crystal; symmetry; case; theory; remark; result
Ga7InSb8; F-43m; -; ML-r2SCAN+rVV10; -; average linear thermal expansion coefficient at 300 K 6.5 ppm/°C
As₁₀S₉₀ glass; -; -; ML-r2SCAN+D3; a learned potential made the glass; estimated E_g (without band tails) 2.40 eV
largely disordered Zn₃Os/a-Al₂O₃; -; -; ML-DFT-r2SCAN; "a learned potential made the glass; this method failed a lab check"; effective gate work function φ_m,eff 4.02 eV
strontium pyrovanadate (Sr₂V₂O₇); No. 12; neutral missing vanadium atom, under vanadium-rich conditions; ML-DFT-r2SCAN; -; formation energy 12.47 eV
amorphous Si13Ge22S65; -; -; an ML model of a learned potential; -; ρ_mass 2.20 g/cm^3
Ca₅Al₂P₆; No. 55; Te substitutional on P; ML-DFT-HSE06; further charges may be stable; (0/+) defect level above the top of the valence band 0.91 eV
Rh(001) on B-ended VB2(0001) (aluminium diboride structure); -; -; ML-r2SCAN+rVV10; this method failed a lab check; interface separation energy 5.20 J/m2
CoGe(110) contact to hexagonal CdSe(112̄0); -; -; ML-r2SCAN+rVV10 with HSE06 band edges; this method failed a lab check; E_c − E_F at the interface -0.06 eV
TbAgCu; No. 186; -; ML-DFT-r2SCAN; -; ω_p 4.22 eV
CdS/AlGaAs (Al content 12.5%), pseudomorphic on GaAs(001); -; -; ML-HSE06+SOC; this method failed a lab check; valence-band offset (CdS minus Al₀.₁₂₅Ga₀.₈₇₅As) -1.30 eV
La12Co6Si; Im-3; (301) surface; ML-DFT (LDA); -; work function Φ 2.95 eV
CsYCd₂S₄; No. 12; -; ML-r2SCAN+rVV10; -; estimated band gap 2.68 eV
BaZn2O3; P-31m; -; ML-TASK; -; estimated band gap 3.13 eV
Np₂O₃Cl₄; No. 2; -; ML-DFT-r2SCAN; without LO-TO splitting; highest Γ-point phonon frequency 685 cm^-1
(11̄2) Ge₈Te₇O surface; No. 2; from the bulk band edges; ML-r2SCAN+rVV10; -; ionization potential (IP) 4.72 eV
SrHgAs₂O₇; No. 2; -; ML-DFT-r2SCAN; without LO-TO splitting; highest Γ-point phonon frequency 882 cm^-1